Machine-learning estimates

Calculations on intermetallic Ba$_{2}$Ag$_{5}$ (I4/mmm, tetragonal) with ML-HSE06 yield a predicted bandgap energy of 0.00 eV.